Estimated by a model fitted to DFT

monoclinic HfO2 in P21/c, Ba on Hf's site next to K on Hf's site by ML-estimated hybrid DFT (HSE06) (remark: shallow levels aren't counted) -> transition level above valence band (-1/-3) 2.05 eV
wurtzite GaN in P63mc, interstitial Cu next to interstitial K by ML-hybrid DFT (HSE06) (remark: shallow levels aren't counted) -> transition level above valence band (+3/+2) 0.09 eV
HfO4Zr in Pc, Zn(Zr)–Al(Zr) complex, modeled as an ordered alloy by estimated hybrid DFT (HSE06) (remark: shallow levels aren't counted) -> transition level above valence band (0/-1) 0.97 eV
bixbyite In2O3 in Ia-3, Be on In's site next to Cu on In's site by estimated hybrid DFT (HSE06) (remark: shallow levels aren't counted) -> transition level above valence band (+1/0) 0.92 eV
θ-Al2O3 in C2/m, Te on O's site next to Ti on Al's site by estimated hybrid DFT (HSE06) (remark: shallow levels aren't counted) -> transition level above valence band (+4/+3) 0.14 eV
wurtzite AlN in P63mc, Zr(Al)–O(N) complex by ML-hybrid DFT (HSE06) (remark: shallow levels aren't counted) -> transition level above valence band (+2/+1) 3.62 eV
4H-CSi in P63mc, S(C)–As(Si) complex by ML-hybrid DFT (HSE06) (remark: shallow levels aren't counted) -> transition level above valence band (+2/+1) 1.52 eV
diamond cubic Si in Fd-3m, interstitial Co next to interstitial Na by ML-estimated hybrid DFT (HSE06) (remark: shallow levels aren't counted) -> transition level above valence band (+1/0) 1.02 eV
tetragonal GeO2, P(O)–In(Ge) complex by ML-hybrid DFT (HSE06) (remark: shallow levels aren't counted) -> transition level above valence band (0/-1) 1.95 eV
N2OSi2 in Cmc21, Zn(Si)–Ga(Si) complex by ML-estimated hybrid DFT (HSE06) (remark: shallow levels aren't counted) -> transition level above valence band (+1/0) 0.16 eV
diamond (C), Pd(C)–Mg(C) complex by ML-estimated hybrid DFT (HSE06) (remark: shallow levels aren't counted) -> transition level above valence band (+1/0) 1.08 eV
α-quartz SiO2 in P3221, Zn on Si's site next to Zr on Si's site by ML-estimated hybrid DFT (HSE06) (remark: shallow levels aren't counted) -> transition level above valence band (0/-1) 2.35 eV